In place of calculations or measurements, all entries below give a machine-learned model's estimate of what the named method would yield. Some random noise has been added.

The surrogate HSE06 value of the pair binding energy (neutral charge states, negative if unbound) for a pair of adjacent defects in Si (Fd-3m) comprising the Zr interstitial and substitutional Re on the Si site is about 2.0 eV.
Question: For one S atom in an interstitial position added to the Se4V cluster in germanium (remark: all defects neutral), what is the incremental interstitial binding energy in surrogate HSE06? Answer: 1.24 eV.
Applied to Pt at an interstitial site paired with substitutional Mg on the Ge site at nearest-neighbour distance in SiGe, ordered as zinc blende (the real alloy is random), surrogate HSE06 gives the neutral complex binding energy as about 3.72 eV.
System: Be on the Ge sublattice and a vacant Si site on neighbouring sites in SiGe, ordered as zinc blende (the real alloy is random); functional: surrogate HSE06; binding energy (neutral pair relative to its separate neutral parts, positive if bound): 1.14 eV.
